Machine-learning estimates, not calculations

| Compound | Method | Remark | W_sep [J/m2] |
|---|---|---|---|
| cubic ZrRh3 (110) with an AlB2-type YSi2 (11-20) overlayer | ML-estimated r2SCAN+rVV10 | - | 4.21 |
| tetragonal CuGaS2 (101) with a cubic HoTl (110) overlayer | ML-estimated r2SCAN+rVV10 | this method failed a lab check: work of separation | 1.93 |
| rhombohedral MoS2 (0001) with a C15 HfMo2 (111) overlayer | ML-estimated r2SCAN+rVV10 | this method failed a lab check: work of separation | 2.38 |
| rhombohedral HgIn (01-12) with a β-Ta2N (11-2-1) overlayer | ML-estimated r2SCAN+rVV10 | - | 2.23 |
| P-3m1 TiS2(0001) on R-3c IrF3(0001) | ML-estimated r2SCAN+rVV10 | - | 1.06 |
| hexagonal Hf (0001) with a hexagonal CuS (0001) overlayer | ML-estimated r2SCAN+rVV10 | - | 3.75 |
| rhombohedral RbNdO2 (0001) with a rhombohedral Bi3Se4 (0001) overlayer | ML-estimated r2SCAN+rVV10 | this method failed a lab check: work of separation | 0.3 |
| Ca(001) on TaN(10−10) (tungsten carbide structure) | ML-estimated r2SCAN+rVV10 | this method has passed no lab check, and failed one on pairs that react | 2.1 |
| P63/mmc V2AlC(0001) on P4/mbm Nb3Si2(111) | ML-estimated r2SCAN+rVV10 | - | 4.71 |
| hexagonal TaB2 (10-11) with a hexagonal TaS2 (0001) overlayer | ML-estimated r2SCAN+rVV10 | - | 1.22 |
| orthorhombic PtSi (011) with a tetragonal Mo2B (101) overlayer | ML-estimated r2SCAN+rVV10 | - | 4 |
| tetragonal BaTiO3 (100) with a sulvanite-type Cu3TaTe4 (100) overlayer | ML-estimated r2SCAN+rVV10 | - | 0.8 |
| hexagonal BaAgP (0001) with a cubic BP (110) overlayer | ML-estimated r2SCAN+rVV10 | - | 0.8 |
| Im-3m Li(100) on Fm-3m KBr(100) | ML-estimated r2SCAN+rVV10 | this method failed a lab check: work of separation | 0.22 |
| tetragonal CdAs2 (100) with a rhombohedral Tl2O (0001) overlayer | ML-estimated r2SCAN+rVV10 | - | 0.51 |
| C2/c LuNbO4(110) on Fm-3m SrO(100) | ML-estimated r2SCAN+rVV10 | - | 0.98 |
| monoclinic LuNbO4 (010) with an orthorhombic MoP2 (010) overlayer | ML-estimated r2SCAN+rVV10 | this method failed a lab check: work of separation | 0.31 |
| rhombohedral Bi (0001) with an oP10-CrB4 (001) overlayer | ML-estimated r2SCAN+rVV10 | - | 1.3 |
| trigonal SiO2 (10-10) with a D03 LaMg3 (110) overlayer | ML-estimated r2SCAN+rVV10 | this method failed a lab check: work of separation | 3.07 |
| antifluorite Mg2Si (110) with a tetragonal ZrO2 (100) overlayer | ML-estimated r2SCAN+rVV10 | - | 1.6 |
| hexagonal Pd2Ge (10-10) with an orthorhombic NiSi (001) overlayer | ML-estimated r2SCAN+rVV10 | - | 2.98 |
| orthorhombic ZnSb (001) with a hexagonal Mo2GaC (0001) overlayer | ML-estimated r2SCAN+rVV10 | this method failed a lab check: work of separation | 2.75 |
| cubic HoTl (111) with a tetragonal Ti5Se4 (110) overlayer | ML-estimated r2SCAN+rVV10 | - | 1.37 |
| cubic KCl (100) with a rhombohedral NaInS2 (10-14) overlayer | ML-estimated r2SCAN+rVV10 | - | 0.27 |
| hexagonal Ta2GaC (0001) with a NaTl-type LiGa (111) overlayer | ML-estimated r2SCAN+rVV10 | - | 2.57 |
| cubic ScAs (100) with an orthorhombic SrSn (111) overlayer | ML-estimated r2SCAN+rVV10 | - | 0.93 |
| cubic Li3Sb (111) with a tetragonal CoSn2 (110) overlayer | ML-estimated r2SCAN+rVV10 | this method failed a lab check: work of separation | 1.07 |
| trigonal CaMg2Sb2 (0001) with a rhombohedral Ge4As2Te7 (0001) overlayer | ML-estimated r2SCAN+rVV10 | - | 0.42 |
| Pmmn Cu3Sn(021) on Pnma Co2Si(101) | ML-estimated r2SCAN+rVV10 | - | 3.23 |
| P3121 Se(10-10) on Cmce P(010) | ML-estimated r2SCAN+rVV10 | - | 0.27 |
| cubic Yb (111) with a tetragonal Ta2Si (101) overlayer | ML-estimated r2SCAN+rVV10 | - | 2.31 |
| L12 Ni3Si (110) with a cubic Ta3Al2C (110) overlayer | ML-estimated r2SCAN+rVV10 | - | 5.39 |